Within ML-r2SCAN+rVV10 with HSE06 band edges, the δ-NbN(100)/SnO2(110) interface (remark: this method failed a lab check) is found to have an n-type Schottky barrier height of -0.5 eV.
Within ML-r2SCAN+rVV10 with HSE06 band edges, the HoHg(110)/SrBi2Ta2O9(100) interface (remark: this method failed a lab check; 4f levels left out) is found to have an n-type Schottky barrier height of 0.6 eV.
the Cu3Au(111)/CuGaSe2(110) interface was studied in ML-r2SCAN+rVV10 with HSE06 band edges (remark: this method failed a lab check), where its n-type Schottky barrier height equals 0.4 eV.
Within ML-r2SCAN+rVV10 with HSE06 band edges, P6/mmm TaB2(10-12) on P63/mmc Li3As(10-10) (remark: this method failed a lab check) is found to have an n-type Schottky barrier height of -0.1 eV.
the Al(110)/FeP2(001) interface was studied in ML-r2SCAN+rVV10 with HSE06 band edges (remark: this method failed a lab check), where its n-type Schottky barrier height equals 0.7 eV.
the Ni3B(010)/AgLaOS(001) interface was studied in ML-r2SCAN+rVV10 with HSE06 band edges (remark: this method failed a lab check), where its n-type Schottky barrier height equals 1.0 eV.
the LaCuO3(10-14)/PdSe2(001) interface was studied in ML-r2SCAN+rVV10 with HSE06 band edges (remark: this method failed a lab check), where its n-type Schottky barrier height equals 0.4 eV.
Im-3m Ta(110) on Fm-3m LiF(100) was studied in ML-r2SCAN+rVV10 with HSE06 band edges (remark: this method failed a lab check), where its n-type Schottky barrier height equals 4.9 eV.
Within ML-r2SCAN+rVV10 with HSE06 band edges, the CrB(010)/WO3(001) interface (remark: this method failed a lab check) is found to have an n-type Schottky barrier height of -0.8 eV.
Within ML-r2SCAN+rVV10 with HSE06 band edges, the Sr2Nb5O9(001)/perovskite CaSnO3(010) interface (remark: this method failed a lab check) is found to have an n-type Schottky barrier height of 0.4 eV.
Within ML-r2SCAN+rVV10 with HSE06 band edges, the LaCu2(10-11)/AgInS2(110) interface (remark: this method failed a lab check) is found to have an n-type Schottky barrier height of -0.1 eV.
Within ML-r2SCAN+rVV10 with HSE06 band edges, Pnma Ni2Ge(100) on I4/mmm Ba4As2O(001) (remark: this method failed a lab check) is found to have an n-type Schottky barrier height of 0.5 eV.
P6/mmm ThIr5(10-10) on I4/mmm Tb2O2Te(103) was studied in ML-r2SCAN+rVV10 with HSE06 band edges (remark: this method failed a lab check; 4f levels left out), where its n-type Schottky barrier height equals 0.7 eV.
Within ML-r2SCAN+rVV10 with HSE06 band edges, the bcc W(110)/AlAsO4(0001) interface (remark: this method failed a lab check) is found to have an n-type Schottky barrier height of 1.0 eV.
Within ML-r2SCAN+rVV10 with HSE06 band edges, the TaN(10-10) [P-62m]/NaF(100) interface, lattice match 2 (remark: this method failed a lab check) is found to have an n-type Schottky barrier height of 1.8 eV.
the TiN(100)/RuAl2(001) interface was studied in ML-r2SCAN+rVV10 with HSE06 band edges (remark: this method failed a lab check), where its n-type Schottky barrier height equals 0.8 eV.
Within ML-r2SCAN+rVV10 with HSE06 band edges, Pmmn Ag3Sn(100) on P4/nmm BaZrN2(001), fit 2 (remark: this method failed a lab check) is found to have an n-type Schottky barrier height of 1.2 eV.
Within ML-r2SCAN+rVV10 with HSE06 band edges, the YCo5(0001)/Y2SiO5(10-1) interface (remark: this method failed a lab check) is found to have an n-type Schottky barrier height of 2.0 eV.
Within ML-r2SCAN+rVV10 with HSE06 band edges, the TaP(001)/ZnSnP2(110) interface (remark: this method failed a lab check) is found to have an n-type Schottky barrier height of 1.0 eV.
the NbRu(110)/SrAgP(0001) interface, lattice match 3 was studied in ML-r2SCAN+rVV10 with HSE06 band edges (remark: this method failed a lab check), where its n-type Schottky barrier height equals 0.9 eV.
Within ML-r2SCAN+rVV10 with HSE06 band edges, the CoPt(100)/Si(100) interface (remark: this method failed a lab check) is found to have an n-type Schottky barrier height of 0.6 eV.
the ScS(100)/AgLaOS(102) interface was studied in ML-r2SCAN+rVV10 with HSE06 band edges (remark: this method failed a lab check), where its n-type Schottky barrier height equals 0.1 eV.
the Ir(111)/InSe(0001) [P-6m2] interface, lattice match 2 was studied in ML-r2SCAN+rVV10 with HSE06 band edges (remark: this method failed a lab check), where its n-type Schottky barrier height equals 0.0 eV.
Im-3m Fe(111) on F-43m AlSb(111)A, fit 2 was studied in ML-r2SCAN+rVV10 with HSE06 band edges (remark: this method failed a lab check), where its n-type Schottky barrier height equals 0.9 eV.